Approximate values: calculated results with some random noise added.

Estimated ΔE (main interface site → interstitial site in bulk Si0.5Ge0.5) for interstitial hydrogen at the interface of Si0.5Ge0.5 grown on (111)-oriented silicon (impurity sheet density 1.95×10¹⁴ cm⁻²) (remark: the alloy is an ordered stand-in) (approximate hybrid DFT (HSE06)): 0.0 eV.
In the case of C substituting for Ge at the interface between GaAs and the Ge(110) substrate (impurity sheet density 1.46×10¹⁴ cm⁻²), the energy with respect to the main interfacial site when replacing Ge in the germanium interior from approximate hybrid DFT (HSE06) is 0.2 eV.
The short answer is that the approximate DFT (r2SCAN) relative energy when substituting for Ga in the first Al0.5Ga0.5As atomic layer (main interface site = 0) for substitutional Si on the Al or Ga site at the Al0.5Ga0.5As/GaAs(001) heterointerface (impurity sheet density 1.56×10¹⁴ cm⁻²) is about 0.00 eV.
Based on approximate DFT (r2SCAN), the energy change on moving the impurity from the main interface site to a substitutional site in the second atomic layer of Ge for the Si0.5Ge0.5/Ge(001) heterojunction with an interfacial Ge or Si atom replaced by Bi (impurity sheet density 1.55×10¹⁴ cm⁻²) (remark: the alloy is an ordered stand-in) is estimated at 0.0 eV.
With approximate hybrid DFT (HSE06), the dopant energy on the Al sublattice deep inside Al0.25Ga0.75As, relative to the primary interface site for substitutional Be on the Al or Ga site at the Al0.25Ga0.75As/GaAs(001) heterointerface (impurity sheet density 1.56×10¹⁴ cm⁻²) is 0.0 eV.
Within approximate DFT (r2SCAN), the energy with respect to the main interfacial site when replacing Si in the silicon interior for B replacing Ge or Si at the interface between Ge and the Si(110) substrate (impurity sheet density 1.59×10¹⁴ cm⁻²) comes to 0.40 eV.
For F_i at the Ge/Si(110) heterointerface (impurity sheet density 1.59×10¹⁴ cm⁻²), we find the approximate hybrid DFT (HSE06) energy of an interstitial in bulk Si relative to the main interface site to be -0.07 eV.
For Bi_Ge or Bi_Si at the Si0.5Ge0.5/Si(001) interface (impurity sheet density 1.69×10¹⁴ cm⁻²) (remark: the alloy is an ordered stand-in), approximate DFT (r2SCAN) gives the dopant energy on the Si sublattice deep inside Si0.5Ge0.5, relative to the primary interface site as 0.1 eV.
At the approximate DFT (r2SCAN) level, the energy at the As site in the second atomic layer of AlAs relative to the main interface site for the AlAs/GaAs(001) heterojunction with an interfacial Te_As defect (impurity sheet density 1.56×10¹⁴ cm⁻²) is about 0.0 eV.
Based on approximate DFT (r2SCAN), the energy with respect to the main interfacial site when replacing Si in the silicon interior for Se_Ge or Se_Si at the Si0.5Ge0.5/Si(111) interface (impurity sheet density 1.95×10¹⁴ cm⁻²) (remark: the alloy is an ordered stand-in) is estimated at about -0.05 eV.
The ΔE (main interface site → interstitial site in bulk GaP) obtained with approximate DFT (r2SCAN) for interstitial copper at the interface of GaP grown on (001)-oriented silicon (impurity sheet density 1.69×10¹⁴ cm⁻²) is 0.76 eV.
The approximate hybrid DFT (HSE06) data give the ΔE (main interface site → interstitial site in bulk Si0.5Ge0.5) for Cu as an interstitial at the interface of Si0.5Ge0.5 on Si(001) (1.69×10¹⁴ per cm²) (remark: another sort of site lies lower; the alloy is an ordered stand-in) as about 0.18 eV.
For the dopant energy on the Si sublattice deep inside Si0.5Ge0.5, relative to the primary interface site of the Si0.5Ge0.5/Ge(001) heterojunction with an interfacial Ge or Si atom replaced by Tl (impurity sheet density 1.55×10¹⁴ cm⁻²) (remark: the alloy is an ordered stand-in), approximate hybrid DFT (HSE06) yields about 0.2 eV.
The approximate hybrid DFT (HSE06) number for the relative energy when substituting for As in the first GaAs atomic layer (main interface site = 0) of substitutional Te on the As or P site at the In0.5Ga0.5P/GaAs(001) heterointerface (impurity sheet density 1.56×10¹⁴ cm⁻²) is -0.04 eV.
If you need the dopant energy on the N sublattice deep inside Al0.25Ga0.75N, relative to the primary interface site for the Al0.25Ga0.75N/GaN(0001) heterojunction with an interfacial Se_N defect (impurity sheet density 2.85×10¹⁴ cm⁻²), approximate DFT (r2SCAN) gives 0.2 eV.
Here the energy change on moving the impurity from the main interface site to a substitutional site in the second atomic layer of Si for Te in place of Ge or Si at the interface of Ge on Si(001) (1.69×10¹⁴ per cm²) is given by approximate hybrid DFT (HSE06) as -0.02 eV.
